Estimated by a model fitted to DFT

Pmmn Cu3Al(001) covered by Im-3m Na(100)
functional: estimated r²SCAN+rVV10
work of separation: 1.34 J/m²